Machine-learning estimates, not calculations

{"formula": "rock-salt MgO", "case": "Na_Mg substitutional defect adjacent to substitutional Ba on the Mg site", "xc": "ML-predicted HSE06", "complex binding energy, Ba_Mg(0) + Na_Mg(-1) → Ba_Mg–Na_Mg(-1) [eV]": 0.09}
{"formula": "wurtzite GaN", "case": "Sr-on-Ga substitution and Y at a site normally held by Ga side by side", "xc": "ML-HSE06", "remark": "shallow levels aren't counted", "+1/0 charge-state transition energy above the VBM [eV]": 0.31}
{"formula": "Ta", "case": "Y substituting Ta and migrating via a Ta vacancy, bcc", "xc": "estimated r2SCAN", "migration barrier [eV]": 1.08}
{"formula": "alpha-Al2O3", "sg": "R-3c", "case": "Ga on Al's site next to interstitial Cl", "xc": "ML-estimated HSE06", "binding energy in the neutral charge state [eV]": 0.21}
{"formula": "2H-WS2", "case": "B on W's site next to Sc on W's site", "xc": "ML-predicted HSE06", "pair binding energy for a Fermi level at mid-gap [eV]": 0.04}
{"formula": "polar orthorhombic HfO2", "case": "nearest-neighbour configuration of Sc substituting for Hf and an extra K atom between lattice sites", "xc": "estimated HSE06", "remark": "shallow levels aren't counted", "0/-2 ionization level above the VBM [eV]": 5.83}
{"formula": "hexagonal La2O3", "case": "complex of a C atom occupying an O site and Ti at a La site", "xc": "ML-predicted HSE06", "binding energy (attraction positive) for C_O(-2) + Ti_La(0) → C_O–Ti_La(-2) [eV]": 0.73}
{"formula": "ZrSiO4", "case": "interstitial Ta, q = +5, zircon-type", "xc": "ML-r2SCAN", "migration barrier [eV]": 1.14}
{"formula": "2H-WSe2", "sg": "P63/mmc", "case": "Ca_W substitution paired with a Se_i interstitial", "xc": "ML-estimated HSE06", "remark": "shallow levels aren't counted", "0/-1 charge-state transition energy above the VBM [eV]": 0.54}
{"formula": "C-type Sc2O3", "case": "nearest-neighbor pair of a W_Sc substitution and C replacing an O atom", "xc": "ML-HSE06", "binding energy, neutral complex from neutral partners [eV]": 3.98}
{"formula": "HfSiO4", "sg": "I41/amd", "case": "Zn at a site normally held by Si and the Mg_Si substitutional defect side by side", "xc": "estimated HSE06", "binding energy (Fermi level at mid-gap) [eV]": -1.46}
{"formula": "zinc-blende GaAs", "case": "Na on Ga's site next to P on As's site", "xc": "ML-estimated HSE06", "binding energy evaluated at the valence band's top [eV]": 0.45}
{"formula": "bixbyite Y2O3", "case": "interstitial Co in charge state +2", "xc": "estimated r2SCAN", "migration enthalpy [eV]": 1.07}
{"formula": "hexagonal GeO2", "case": "Ti occupying one Ge site in the first coordination shell of Te occupying one O site", "xc": "ML-HSE06", "remark": "shallow levels aren't counted", "E(+3/+2) − E_VBM [eV]": 0.68}
{"formula": "wurtzite AlN", "sg": "P63mc", "case": "first-neighbour pair formed by Be at a site normally held by Al and a single Cl atom replacing N", "xc": "ML-HSE06", "binding energy (positive if they attract) (between neutral defects) [eV]": 5.47}
{"formula": "monoclinic ZrO2", "case": "substitutional Y on the Zr site and substitutional W on the Zr site side by side", "xc": "estimated HSE06", "binding energy in the neutral charge state [eV]": 3.36}
{"formula": "TiN", "sg": "Fm-3m", "case": "vacancy-mediated antimony diffusion, rock-salt, on N's site, paired with a vacancy of N", "xc": "estimated r2SCAN", "rate-limiting migration barrier [eV]": 3.87}
{"formula": "SiC", "case": "Mn_C-V_C pair [-1], 4H", "xc": "ML-predicted HSE06", "rate-limiting migration barrier [eV]": 4.45}
{"formula": "bixbyite In2O3", "sg": "Ia-3", "case": "Hf_In-V_O complex", "xc": "ML-estimated HSE06", "remark": "shallow levels aren't counted", "position of the +3/+1 level above the VBM [eV]": 2.38}
{"formula": "Si3N4", "sg": "P63/m", "case": "Sr on interstitial sites carrying total charge +2, β-phase", "xc": "ML-r2SCAN", "activation energy for migration [eV]": 0.23}
{"formula": "CuAu-type InGaAs2", "case": "germanium at a gallium site next to yttrium on the indium site, an ordered alloy", "xc": "estimated HSE06", "neutral-state association energy [eV]": -0.01}
{"formula": "zinc-blende ZnS", "case": "Cu on the Zn sublattice and Zr at a site normally held by Zn on neighbouring sites", "xc": "ML-estimated HSE06", "Fermi-level-dependent binding energy at the conduction band's bottom [eV]": 0.18}
{"formula": "anatase TiO2", "case": "tungsten replacing a titanium atom next to yttrium replacing a titanium atom", "xc": "ML-HSE06", "remark": "shallow levels aren't counted", "ε(0/-1) − E_V [eV]": 3.64}
{"formula": "BN", "sg": "F-43m", "case": "Cl migration by the vacancy mechanism, zinc-blende, on N's site, paired with a vacancy of N, charge -1", "xc": "ML-estimated r2SCAN", "energy barrier for diffusion (excluding formation) [eV]": 7.58}